# Surrogate-model predictions (not first-principles results)

[ML-r2SCAN with HSE06 band edges] monoclinic Ga3AlN4 (Cm, #8), substitutional Si impurity at the Al site, under the most favorable growth conditions for the defect (remark: further charges may be stable): formation energy with Fermi level in mid gap = -0.38 eV
[ML-r2SCAN] amorphous Si52Ge32Hf11B5 oxide (remark: a learned potential made the glass): static dielectric constant = 5.23
[ML-HSE06 on a learned potential's paths] monoclinic Cs2Sn3Ge2S7 (P21, #4), V_{Sn} migration, ion charge: 2, path: the easiest: migration barrier = 0.88 eV
[ML-r2SCAN] monoclinic Lu15YO24 (C2, #5): hole mass = 4.4 m_e